In place of calculations or measurements, all entries below give a machine-learned model's estimate of what the named method would yield. Some random noise has been added.

Note that the estimated HSE06 E_bind for neutral defects (energy cost of separating the pair) for an aluminum atom occupying a gallium lattice site neighboring a missing gallium atom in GaSb is 0.2 eV.
Estimated HSE06 puts the binding energy (positive if they attract) (between neutral defects) for the indium–indium complex (In(B)–In(B)) in cubic BAs (F4̄3m) at 0.2 eV.
The predicted Eb for neutral defects (positive means attraction) for a nearest-neighbor Sr_La–Se_O pair in A-La2O3, using estimated HSE06, is about 0.8 eV.
Result for the Hf-Ge pair (Hf_C–Ge_C) in cubic diamond (carbon), estimated HSE06 level, complex binding energy for neutral pair from neutral constituents (positive = bound): about -1.28 eV.
The estimated HSE06 functional places the defect binding energy (pair and separate parts all uncharged, positive means bound) for one Fe atom adsorbed on the sheet paired with the Co_Te substitutional defect at nearest-neighbour distance in monolayer MoTe2 at about 1.3 eV.
For a Ga–F defect pair (Ga_Sn–F_i) in tetragonal SnO, estimated HSE06 gives the binding energy of the complex (energy released on pairing) for neutral defects as 2.5 eV.
What does estimated HSE06 give for the binding energy of the complex (neutral defects, > 0 is attractive) of a vacancy of As next to La on Ga's site in CuAu-I ordered InGaAs2 (P-4m2, an ordered alloy)? 1.5 eV.
For the silver interstitial neighboring the hydrogen interstitial in antiferrodistortive strontium titanate, the binding energy (neutral pair from neutral constituents, energy cost of separating the pair) expected from estimated HSE06 is 1.0 eV.
The complex binding energy (isolated defects minus complex) for neutral pair from neutral constituents that estimated HSE06 assigns to the (v_Sb + Ge_Ga) complex in GaSb-I is 1.18 eV.
For the defect-pair binding energy for a single Ru adatom and the Al adatom in adjacent positions in the monolayer WSe2 lattice (remark: all defects neutral), the estimated HSE06 value is about 2.2 eV.
For a platinum–barium defect pair (Pt_i–Ba_Si) in alpha-quartz SiO2, the E_bind for neutral defects (isolated defects minus complex) expected from estimated HSE06 is 7.53 eV.
For reference, the estimated HSE06 pairing energy (positive if bound) for neutral defects for a F–As defect pair (F(i)–As(O)) in monoclinic hafnium dioxide is 1.4 eV.
Within estimated HSE06, the complex binding energy (neutral pair from neutral constituents, positive = bound) for the nitrogen-chromium pair (N_i–Cr_C) in cubic diamond (C) comes to about 2.81 eV.
Evaluating the pair binding energy (neutral pair from neutral constituents, > 0 is attractive) for the phosphorus–tungsten complex (P_{Ce}–Wᵢ) in ceria (CeO₂) (Fm-3m) with estimated HSE06 gives about 4.07 eV.
For a system consisting of the Bi–Ru complex (Bi_La–Ru_La) in rhombohedral AlLaO₃, the estimated HSE06 binding energy Eb (positive = bound) for neutral pair from neutral constituents is 0.55 eV.
Note on substitutional N on the O site neighboring Pd at an interstitial site (N_O–Pdᵢ) in cuprite (Cu₂O): Eb for neutral defects (energy cost of separating the pair) with estimated HSE06 is 1.9 eV.
